Machine-learning estimates, not calculations

F on O's site next to Hf on Sn's site in cassiterite (SnO2) was studied in ML-estimated HSE06, where its charge-neutral pair binding energy equals 0.15 eV.
Within ML-estimated HSE06, fluorine replacing an oxygen atom paired with a C_i interstitial in hexagonal La2O3 is found to have a binding energy (positive if they attract) (F_O(+1) + C_i(0) → F_O–C_i(+1)) of 0.16 eV.
Within ML-predicted HSE06, a Mg atom occupying a Zr site paired with a N atom occupying an O site in zircon, ZrSiO4 (remark: shallow levels aren't counted) is found to have a +5/+3 level relative to the VBM of 0.34 eV.
Vacancy-mediated P_O (V_O partner) carrying total charge -1 in α-Al2O3 was studied in ML-predicted HSE06, where its diffusion barrier equals 4.93 eV.